Surrogate-model predictions for known or invented materials (not simulated directly)

We ran ML-r2SCANh on BeCd3S3Te (space group P1) and found that its optical permittivity ε_opt is 5.79.